All results below come from a machine-learned surrogate that estimates what the named method would give; none is a calculation or measurement. Some random noise has been added.

Note on the Ru–Ag complex (Ru$_{Sr}$–Ag$_{Sr}$) in tetragonal strontium titanium oxide: binding energy (positive if they attract) (between neutral defects) with ML-estimated DFT-HSE06 is 2.8 eV.
At the ML-estimated DFT-r2SCAN level, the interface segregation energy for an interstitial tungsten atom in the interfacial region of a-Y0.6B0.4O1.5/Si(100) (remark: an idealized interface; a learned potential made the glass) is -0.13 eV.
Next is the interface between Re(0001) and rutile-type TiO2(101) containing 3.0e14 atoms/cm² of carbon (remark: this method failed a lab check: a work of adhesion's change between two substrates), where ML-estimated r²SCAN+rVV10 puts the separation energy per unit area (after relaxation, impurity kept on the side that minimizes the energy) at about 1.74 J/m².
Applied to the TiN(001)/α-cristobalite-type SiO2(001) interface with sulfur at a coverage of 0.10 ML (remark: this method failed a lab check: a work of adhesion's change between two substrates), ML-estimated r²SCAN+rVV10 gives the interfacial work of separation as 1.4 J/m².
The ML-estimated DFT-HSE06 data give the binding energy for neutral defects (energy cost of separating the pair) for C_O–C_i in B1 magnesia as 4.8 eV.
Density functional theory with ML-estimated DFT-HSE06 puts the cumulative binding energy for a vacant site bordered by one Be and three Bi in substitutional positions in Ge (remark: all defects neutral) at 5.6 eV.
According to ML-estimated DFT-HSE06, the association energy (isolated defects minus complex) for neutral pair from neutral constituents for vanadium in an interstitial position neighboring Sc in an interstitial position in zircon (ZrSiO4) equals 0.1 eV.
The binding energy Eb for neutral defects (energy released on pairing) for Cu on Si's site next to Ta on Si's site in zinc-blende SiGe (F-43m, an ordered alloy), according to ML-estimated DFT-HSE06, is about 1.4 eV.
In ML-estimated DFT-HSE06, the E_bind (isolated defects minus complex) for neutral defects associated with the complex formed by the oxygen self-interstitial and arsenic at the silicon position (O_i–As_Si) in alpha-quartz SiO2 (P3221) is 3.9 eV.
Turning to an extra gold atom between lattice sites at the Na/Si(100) interface (remark: an idealized interface), the ML-estimated DFT-r2SCAN segregation energy (negative when the best interface site is more stable than a site inside the semiconductor) amounts to -3.1 eV.
ML-estimated r²SCAN+rVV10 puts the relaxed separation energy per unit area for the Rh(111)/KBr(001) interface with chromium at 14.0 atoms per nm² (remark: this method failed a lab check: a work of adhesion's change between two substrates) at 0.6 J/m².
Here the E_bind (neutral pair from neutral constituents, > 0 is attractive) for Sb on O's site next to Sn on Sc's site in cubic Sc2O3 (Ia-3) is given by ML-estimated DFT-HSE06 as 2.74 eV.
When a complex of one platinum atom adsorbed on the sheet and one ruthenium atom adsorbed on the sheet at nearest-neighbour separation in monolayer MoTe2 is treated with ML-estimated DFT-HSE06, the neutral-pair binding energy is 1.49 eV.
Turning to a vacancy of P next to Co on Ga's site in zinc-blende GaP (F-43m), the ML-estimated DFT-HSE06 binding energy (positive if they attract) (between neutral defects) amounts to about 1.1 eV.
Note that the ML-estimated r²SCAN+rVV10 interfacial work of separation for Pd(111) bonded to Mo2C(101) with 1.2e15 sulfur atoms per square centimetre in between (remark: this method has passed no lab check, and failed one on pairs that react) is 2.21 J/m².
When one silver atom in an interstitial position where MoIr meets SiGe(100) (remark: an idealized interface) is treated with ML-estimated DFT-r2SCAN, the segregation energy per atom (most stable interface position minus a position inside the semiconductor) is -2.13 eV.
Note on a substitutional Al atom next to a substitutional O atom in elemental silicon-I: complex binding energy (neutral defects, > 0 is attractive) with ML-estimated DFT-HSE06 is 1.93 eV.
